tetragonal Y2HfIr4Ga3 (#115) by ML-DFT (r2SCAN) -> plasma frequency 3.3 eV
Ba2LaFeSe5 (Pnma), Ba and La on each other's sites, charge: 0 by ML-r2SCAN+rVV10 -> energy to exchange two nearby atoms 1.2 eV
NbH2 contact to diamond (100) by ML-DFT (r2SCAN) -> interface energy 3.6 J/m²
tetragonal BaCaReTcO8 (#88) by ML-DFT (r2SCAN) -> hole mass 11 m_e